Estimated by a model fitted to DFT

wurtzite GaN, Y–vacancy complex (Y_Ga–V_Ga); surrogate HSE06 hybrid DFT; E_b (neutral defects, isolated defects minus complex): 0.57 eV
anatase TiO2 in I41/amd, As–W complex (As_Ti–W_Ti); surrogate HSE06 hybrid DFT; E_b ((As_Ti-W_Ti)•• formed from As_Ti• + W_Ti•, isolated defects minus complex): 0.04 eV
zinc-blende ZnS, vacancy-assisted diffusion of substitutional Si on Zn sites, 2- charge state; ML-predicted r2SCAN meta-GGA; migration barrier: 1.93 eV
4H-SiC, Sc–Be complex (Sc_Si–Be_i); ML-predicted HSE06 hybrid DFT; E_b (neutral defects, isolated defects minus complex): 2.45 eV
low quartz (SiO2), As–Cu complex (As_Si–Cu_i); estimated HSE06 hybrid DFT; E_b ((As_Si-Cu_i)′′ formed from As_Si′ + Cu_i′, isolated defects minus complex): 0.26 eV
orthorhombic Si2N2O in Cmc21, Sb–W complex (Sb_Si–W_Si); surrogate HSE06 hybrid DFT (remark: shallow levels aren't counted); triple donor level (3+/2+) above E_v: 1.44 eV
diamond (C), Na–O complex (Na_C–O_C); ML-predicted HSE06 hybrid DFT; E_b ((Na_C-O_C)• formed from Na_C× + O_C•, isolated defects minus complex): 5.71 eV
bixbyite In2O3 in Ia-3, Be–Zn complex (Be_In–Zn_In); ML-estimated HSE06 hybrid DFT; E_b ((Be_In-Zn_In)′′ formed from Be_In′ + Zn_In′, isolated defects minus complex): -0.28 eV
fcc Ni, vacancy-assisted diffusion of substitutional C on Ni sites; ML-estimated r2SCAN meta-GGA; migration barrier: 1.27 eV
cubic CdTe, Mo–Fe complex (Mo_Cd–Fe_i); ML-predicted HSE06 hybrid DFT; E_b ((Mo_Cd-Fe_i)•• formed from Mo_Cd• + Fe_i•, isolated defects minus complex): 0.04 eV
ZrSiO4 in I41/amd, Al on Si's site next to Na on Zr's site; ML-estimated HSE06 hybrid DFT; E_b ((Al_Si-Na_Zr)× formed from Al_Si× + Na_Zr×, isolated defects minus complex): 0.7 eV
A-La2O3, Mg–H complex (Mg_La–H_i); surrogate HSE06 hybrid DFT; E_b ((Mg_La-H_i)′′ formed from Mg_La′ + H_i′, isolated defects minus complex): 0.04 eV